Q: What does ML-r2SCAN give for Ag2PdCa6F (P2_1/c)?
A: The plasma frequency is 2.5 eV.

Q: What does ML-r²SCAN+rVV10 give for Ba2Zr2Sn3Bi3 (Immm)?
A: The plasma frequency is 2.9 eV.

Q: What does ML-r2SCAN give for CrV4Si3 (I4/mcm)?
A: The plasma frequency is 1.9 eV.

Q: What does ML-r²SCAN+rVV10 give for Zr2LuS4 (P2/m)?
A: The plasma frequency is 4.1 eV.

Task: estimate the ML-r²SCAN+rVV10 result for Ti2CN (R-3m).
Answer: plasma frequency 6.2 eV

Task: estimate the ML-r2SCAN result for Y3CaSi12 (P4/mmm).
Answer: plasma frequency 5.2 eV

Task: estimate the ML-r2SCAN result for Sc8PTe3S3 (R-3m).
Answer: plasma frequency 2.2 eV

Q: What does ML-r2SCAN give for PdMnP (P-62m)?
A: The plasma frequency is 2.6 eV.

Task: estimate the ML-r2SCAN result for AlAu3V (P-1).
Answer: plasma frequency 2.9 eV

Q: What does ML-r2SCAN give for SrMgCu4Ni2Sn4 (P21/m)?
A: The plasma frequency is 4.6 eV.

Task: estimate the ML-r2SCAN result for Ti2Al3CrAg4Pd10 (I-4).
Answer: plasma frequency 2.8 eV

Q: What does ML-r²SCAN+rVV10 give for Ga2Y7Te2 (Imm2)?
A: The plasma frequency is 1.6 eV.

Task: estimate the ML-r2SCAN result for PdMgRh4 (Cmcm).
Answer: plasma frequency 4.2 eV

Task: estimate the ML-r2SCAN result for La3Ta2O (C2/c).
Answer: plasma frequency 2.4 eV

Task: estimate the ML-r2SCAN result for SnPd2U2 (P4/mbm).
Answer: plasma frequency 2.0 eV

Task: estimate the ML-r2SCAN result for ReFeNi2 (P321).
Answer: plasma frequency 3.0 eV

Task: estimate the ML-r2SCAN result for MnFe2Pt (P4/mmm).
Answer: plasma frequency 4.5 eV

Task: estimate the ML-r2SCAN result for Sn2V6ScGe4 (P6/mmm).
Answer: plasma frequency 2.3 eV

Task: estimate the ML-r2SCAN result for Ta4Cu2NaO12 (Immm).
Answer: plasma frequency 1.3 eV

Q: What does ML-r2SCAN give for SnAg3Y4 (Pmm2)?
A: The plasma frequency is 2.7 eV.

Task: estimate the ML-r2SCAN result for AlIrBa2 (Amm2).
Answer: plasma frequency 2.7 eV

Q: What does ML-r2SCAN give for Rh9Co2Zn6Sc7Zr (P6_3mc)?
A: The plasma frequency is 2.3 eV.

Q: What does ML-r2SCAN give for Pt4ZrYGe2 (Amm2)?
A: The plasma frequency is 3.3 eV.

Q: What does ML-r2SCAN give for Pt13Co3 (P4/mmm)?
A: The plasma frequency is 5.6 eV.

Task: estimate the ML-r2SCAN result for YbCrBi2 (P4/nmm).
Answer: plasma frequency 3.5 eV

Q: What does ML-r2SCAN give for Ru14Sc16MgC22 (C2/m)?
A: The plasma frequency is 2.0 eV.

Q: What does ML-r2SCAN give for Fe6W2C (Cmmm)?
A: The plasma frequency is 3.4 eV.

Q: What does ML-r2SCAN give for Ru6Mn2Mg3Y5 (C2)?
A: The plasma frequency is 2.1 eV.

Q: What does ML-r2SCAN give for Ru4MnTa5 (P4/mmm)?
A: The plasma frequency is 4.2 eV.

Task: estimate the ML-r2SCAN result for Sc4Ag2GaAl (P4/mmm).
Answer: plasma frequency 3.4 eV

Q: What does ML-r2SCAN give for Zn3Pd4Fe (P4/mmm)?
A: The plasma frequency is 5.1 eV.

Task: estimate the ML-r2SCAN result for Se3Cr (Pnma).
Answer: plasma frequency 1.4 eV